formula & symmetry & case & theory & remark & result \\
\hline
PdRh$_2$ZrSb$_2$ & P$\bar{4}$2m, #111 & (100) facet & ML-RPBE & - & E$_{ad}$ of N using RPBE 0.08 eV \\
non-crystalline Te-Sb-Ge-S (21 at.% Sb, 8 at.% Ge and 8 at.% S, balance Te) & - & - & ML-hybrid DFT (HSE06) & a learned potential made the glass & estimated bandgap energy with band tails omitted 1.26 eV \\
ZnCu$_2$GeSe$_2$S$_2$ & P$\bar{1}$, #2 & - & ML-hybrid DFT (HSE06) & - & ε$_∞$ 7.49 \\
Li7Ti7Tl15FeI45 & P-1 & - & ML-r²SCAN+U+rVV10 & - & m$_e$* 9.4 m0 \\
monolayer HfS2 on TaC(100) & - & - & ML-r²SCAN+rVV10 with HSE06 band edges & this method failed a lab check & E$_c$ − E$_F$ at the interface 0.25 eV \\
Ru$_3$Ag$_{26}$Ga$_7$Cr$_3$Ti$_3$ & P$\bar{3}$m1, #164 & Cr/Ru site exchange, charge: 0 & ML-DFT (r2SCAN) & - & formation energy of a pair of neighbouring anti-site defects 0.19 eV \\
V$_3$YBa$_2$O$_{11}$ & P2$_1$/c, #14 & vanadium self-interstitial, under the most favorable growth conditions for the defect & ML-r²SCAN with HSE06 band edges & further charges may be stable & defect formation enthalpy with the Fermi energy at midgap 0.62 eV \\
LaC$_2$N$_3$F$_2$ & R32, #155 & - & ML-DFT (r2SCAN) & - & E$_f$ -1.55 eV atom⁻¹ \\
non-crystalline SrSiON (21.2 at.% Sr, 20.4 at.% Si, 51.4 at.% O and 7 at.% N) & - & - & ML-DFT (r2SCAN) & a learned potential made the glass & estimated E$_g$ (with band tails) 3.43 eV \\
non-crystalline Se-Ge-Sb (19 at.% Ge and 7 at.% Sb, balance Se) & - & - & an ML model of a learned potential & - & mass density 4.19 g cm⁻³ \\
TaTiO$_4$ & I4$_1$md, #109 & - & ML-PBEsol+U & without LO-TO splitting & ω$_{max}$(Γ) 841 cm-1 \\
BSc$_3$O$_6$ & Imm2, #44 & (100) facet & ML-r²SCAN+rVV10 & - & ionization potential 6.21 eV \\